Estimates, from a fitted model

Columns: ML-estimated band gap [electron volts]; ML-estimated bulk modulus B [GPa]; ML-estimated highest phonon frequency ω_max [cm⁻¹]; ML-estimated rigidity [GPa]
Pnnm Eu3In2P3.94As0.06 0.43, 54, 291, 32.5
ScSeNS₂ 1.8, 33, 985, 18.4
LiYTe2 1.9, 33, 229, 20.8
SbPPd 0.40, 110, 362, 49.0
P-3m1 Fe0.06Bi1.94O3 2.7, 59, 623, 28.7
La0.3Bi1.7S3 0.9, 48, 291, 23.6
La1.94Y0.06CuSbS5 1.7, 63, 348, 32.3
Mg₅Nb₄S₁₅ 1.7, 52, 449, 27.7
Fm-3m Si0.891Ge0.099In0.02Ga0.02Te 0.9, 34, 384, 20.2
KLi₂TiPO₆ 4.2, 68, 1062, 45.8
triclinic SrMoH₆ (#2) 2.6, 39, 1923, 24.7
GaSe₀.₉₅S₀.₀₅ 2.1, 33, 328, 19.2
Na₃WCl₀.₂F₀.₈O₄ 5.1, 42, 982, 22.1
Eu₂ZrSe₂S₂ 1.1, 61, 304, 30.1
RbAuF₃ 1.9, 35, 499, 12.1
CdBr0.2O0.8 2.6, 100, 432, 30.8
Cs₅Bi(SbS₃)₄ 1.9, 17, 385, 8.8
Ag₀.₉₂Li₀.₀₈NbO₃ 2.9, 150, 810, 57
Na₂HgSiSSe₃ 2.4, 31, 525, 11.8
Na₂O₇Te₂ 3.4, 73, 838, 42.2
Mg₀.₀₆Co₀.₉₄SO₄ 4.1, 70, 1255, 41.6
Ga₀.₀₆Al₀.₉₄C₁₂O₅ 3.2, 24, 2338, 11.8
Eu3CaWCO8 1.7, 100, 1078, 45.5
Te0.2SbCoS0.8 0.38, 110, 363, 76
KNbS₃ 1.2, 34, 439, 16.8
Ba₃FeS₃.₈ClO₀.₂ 1.7, 42, 434, 20.2
I-4c2 MgCu0.076Ag0.874Sb 0.50, 54, 223, 24.1
Sn₀.₀₉Pb₀.₉₁O 2.2, 28, 496, 17.3
Cs₂Sn₃Sb₂Se₁₀ 1.6, 18, 256, 10.5
EuTa₂SbO₉ 3.6, 150, 933, 78
orthorhombic BiSI₀.₁Cl₀.₉ (#62) 1.8, 30, 311, 14.6
NaBi(Ge₂S₅)₂ 2.3, 26, 454, 14.4